Machine-learning estimates, not calculations

{"formula": "β-Ga2O3", "sg": "C2/m", "case": "I_O-Zr_Ga pair", "xc": "estimated HSE06", "equilibrium binding energy at the conduction band's bottom [eV]": -0.68}
{"formula": "cubic In2O3", "case": "Cr atom at an interstitial site beside C replacing an O atom", "xc": "surrogate HSE06", "binding energy (positive if they attract) (C_O(+6) + Cr_i(+2) → C_O–Cr_i(+8)) [eV]": -3.03}
{"formula": "β-Si3N4", "case": "nearest-neighbour configuration of the Sn_Si substitutional defect and the Sn-on-Si substitution", "xc": "estimated HSE06", "reaction energy gain for Sn_Si(-2) + Sn_Si(-2) → Sn_Si–Sn_Si(-4) [eV]": -1.24}
{"formula": "Ge-I", "case": "Si_Ge-Cu_i pair", "xc": "estimated HSE06", "Fermi-level-dependent binding energy at the conduction band's bottom [eV]": 0.04}